Estimates, from a fitted model

# ML-estimated mean atomic volume [Å³/atom]; ML-estimated thermal conductivity k [W/m·K]
Ag4Ba3Bi2O17Sb6, 17.68 0.87
K0.16Cs1.84Fe3C12O18, 15.67 3.23
Se2Ru3Pb2, 19.91 1.84
Mg3NbGa3(GeO7)2, 11.38 2.19
Ce0.73Gd0.27O1.85 [Fm-3m, No. 225], 13.72 5.7
ScSiAgS4, 20.4 1.13
Bi5Mn2, 27.5 5.8
K3HPtS2Br2O6, 19.26 0.96
CsLuH2C2SO9, 13.67 1.32
CaFeAgF6, 13.75 1.85
Zn0.59Cd0.41S, 21.8 5.0
BaPd13, 16.29 33.0
LiMo2O8Yb, 13.01 3.05
Cs2KCoC6O6, 18.24 1.61
MnH8S2N4Br2O2, 13.13 1.34
NaNbSiO5, 12.19 2.73